Task: estimate the ML-r2SCAN+U+rVV10 result for orthorhombic Mn$_{5}$Cl$_{6}$F$_{4}$ in Fdd2.
Answer: effective mass of holes 6 m_e

Task: estimate the ML-r2SCAN with hybrid band edges result for 4H-SiC covered by a-Si$_{0.6}$Hf$_{0.4}$O$_{2}$ (remark: a learned potential made the glass; this method failed a lab check).
Answer: conduction band discontinuity ΔE$_{c}$ (positive if higher in the insulator) 2.0 eV

Task: estimate the ML-r2SCAN+rVV10 result for tetragonal Cs$_{2}$AuHCl$_{6}$ in I4/mmm.
Answer: predicted VBM–CBM gap 1.8 eV

Task: estimate the ML-HSE06 result for amorphous Si$_{25}$Ta$_{10.7}$O$_{39.2}$N$_{25.1}$ (remark: a learned potential made the glass).
Answer: predicted E$_{g}$ (with band tails) 3.2 eV